Within ML-r2SCAN meta-GGA, a neutral vacancy on the Rh sublattice in Rh₂Zr (Pnma) (Rh-rich) is found to have a defect formation energy of 1.67 eV.